ML-r²SCAN gives amorphous SiO2/HfO2 with a mixed-oxide dipole layer (75% Eu, 25% Nb) (remark: a learned potential made the glass; this method failed a lab check; the HfO2 is largely crystalline) a gate threshold voltage shift of -0.315 V. ML-r²SCAN predicts that amorphous SiO2/HfO2 with a mixed-oxide dipole layer (75% Tl, 25% Mo) (remark: a learned potential made the glass; this method failed a lab check; the HfO2 is largely crystalline) has a gate threshold voltage shift of -1.003 V. ML-r²SCAN predicts that amorphous SiO2/HfO2 with a mixed-oxide dipole layer (75% Sr, 25% Nb) (remark: a learned potential made the glass; this method failed a lab check; the HfO2 is largely crystalline) has a gate threshold voltage shift of -0.963 V. ML-r²SCAN gives amorphous SiO2/HfO2 with an oxide layer of 75% Ga and 25% B (remark: a learned potential made the glass; this method failed a lab check; the HfO2 is largely crystalline) a gate threshold voltage shift of 0.097 V. ML-r²SCAN gives amorphous SiO2/HfO2 with a mixed-oxide dipole layer (75% Be, 25% Sn) (remark: a learned potential made the glass; this method failed a lab check; the HfO2 is largely crystalline) a gate threshold voltage shift of 0.064 V. ML-r²SCAN gives (Rb,Sr)O_x-inserted amorphous SiO2/HfO2 at a cation dose of 10.9×10¹⁴ cm⁻² (50% Rb, 50% Sr) (remark: a learned potential made the glass; this method failed a lab check; the HfO2 is largely crystalline) a gate threshold voltage shift of -1.766 V. ML-r²SCAN predicts that amorphous SiO2/HfO2 with a mixed-oxide dipole layer (75% Lu, 25% La) (remark: a learned potential made the glass; this method failed a lab check; the HfO2 is largely crystalline) has a gate threshold voltage shift of -0.348 V. ML-r²SCAN gives amorphous SiO2/HfO2 with a mixed-oxide dipole layer (50% Eu, 50% Ge) (remark: a learned potential made the glass; this method failed a lab check; the HfO2 is largely crystalline) a gate threshold voltage shift of -0.279 V. ML-r²SCAN gives amorphous SiO2/HfO2 with a mixed-oxide dipole layer (75% Sc, 25% Lu) (remark: a learned potential made the glass; this method failed a lab check; the HfO2 is largely crystalline) a gate threshold voltage shift of -0.145 V. ML-r²SCAN predicts that amorphous SiO2/HfO2 with a dipole layer of Sr oxide (10.9×10¹⁴ cations/cm²) (remark: a learned potential made the glass; this method failed a lab check; the HfO2 is largely crystalline) has a gate threshold voltage shift of -1.148 V. ML-r²SCAN predicts that amorphous SiO2/HfO2 with a dipole layer of Ce oxide (3.6×10¹⁴ cations/cm²) (remark: a learned potential made the glass; this method failed a lab check; the HfO2 is largely crystalline) has a gate threshold voltage shift of -0.486 V. ML-r²SCAN gives amorphous SiO2/HfO2 with a mixed-oxide dipole layer (75% Pr, 25% Sr) (remark: a learned potential made the glass; this method failed a lab check; the HfO2 is largely crystalline) a gate threshold voltage shift of -0.798 V.